Values estimated by a neural network for materials that may not exist

YNi on SiGe(001) by ML-r²SCAN -> interfacial energy per unit area (γ_int) -1.0 J m-2